Rough figures, taken from calculations and perturbed at random.

Result for the aluminum–hydrogen complex (Al_Ti–Hᵢ) in rutile titanium(IV) oxide (remark: sensitive to the host's soft mode), approximate HSE06 level, transition level below conduction band (0/-1): 0.5 eV.
As for an amorphous Ti₀.₅₀Si₀.₅₀ contact on Si (sample 8) with As in place of the Si atom at site 13 in the film (adjacent to 6 Ti and 1 Si), the shift of the electron barrier with approximate r²SCAN (VASP, relaxed) comes out at 0.11 eV.
What does approximate r2SCAN give for the segregation energy (from the interior of Si0.5Ge0.5) of Li as an interstitial at the interface of Si0.5Ge0.5 on Ge(001) (1.55×10¹⁴ per cm²) (remark: the alloy is an ordered stand-in)? about 0.08 eV.
System: a crystalline WN/a-HfO₂ stack, with 7 interfacial O atoms per nm² (remark: a learned potential made the glass); functional: approximate r2SCAN; unrelaxed work of separation: about 3.84 J/m².
For the migration barrier (in all three dimensions) for As migration by the vacancy mechanism in ZrN (Fm-3m, rock-salt, on N's site, paired with a vacancy of N), the approximate r2SCAN value is about 3.34 eV.
The approximate HSE06 prediction for the valence band offset (GaP less Si) of the interface of GaP on Si(001) is -0.84 eV.
Result for the GaP/Si(001) heterojunction with Al replacing an interfacial Si atom (incorporated dose: 1.69x10^14 at/cm2), approximate HSE06 level, segregation energy (from the interior of Si): about -1.14 eV.
For the partition energy (inside In0.25Ga0.75N less inside GaN) of O replacing N at the interface between In₀.₂₅Ga₀.₇₅N and the GaN(0001) substrate (incorporated dose: 2.85x10^14 at/cm2), approximate HSE06 yields about -0.56 eV.
Property: shift of the electron barrier; system: Sb for Si in plane 1 (site 3, with 4 Ti and 2 Si as neighbours) at a contact of amorphous Ti0.50Si0.50 on Si, sample 7; approximate r²SCAN (VASP, unrelaxed) value: -0.3 eV.
In the approximate HSE06+SOC description of In0.625Al0.375P/In0.6875Ga0.3125P on In0.6875Ga0.3125P(110), the electron barrier from the first layer into the second is -0.5 eV.
As for the GaAs/Ge(001) heterojunction with S replacing an interfacial Ge atom (incorporated dose: 1.55x10^14 at/cm2), the energy relative to the main interface site (in place of Ge, in the interior of Ge) with approximate HSE06 comes out at 0.79 eV.
The value we adopt for the approximate r²SCAN+rVV10 with HSE06 band edges hole barrier from the lower sheet into the upper of a Mo₀.₂₅W₀.₇₅S₂/PtS₂ heterobilayer (remark: this method failed a lab check: barrier for holes) is about -0.9 eV.
Evaluating the segregation energy per defect for a Σ3(112) grain boundary in Cu with C at interstitial site 1 with approximate r2SCAN gives -0.20 eV.
In approximate r2SCAN, the transition level above valence band (-2/-3) associated with an aluminum vacancy (V_Al) in theta-aluminium oxide (remark: v_Al(-3) may not be converged) is about 1.46 eV.
The value we adopt for the approximate r²SCAN with HSE06 band edges hole barrier of HfNi₂Ga on diamond(110) (remark: this method failed its lab check) is about 1.1 eV.
The approximate r²SCAN with hybrid band edges result for the electron barrier of an a-Al₀.₆Lu₀.₄O₁.₅ gate dielectric on GaSb (remark: a learned potential made the glass; this method failed its lab check) is 2.4 eV.
Method: approximate r2SCAN; property: migration barrier (in all three dimensions); structure: migration of the fluorine interstitial in zincblende indium monophosphide (F4̄3m, q = -1); value: about 1.08 eV.
Using approximate HSE06, we find that the transition level above valence band (-2/-3) for the titanium–fluorine complex (Ti_Hf–Fᵢ) in monoclinic hafnium dioxide (remark: Ti_Hf–F_i can rearrange into a lower defect) is about 5.8 eV.
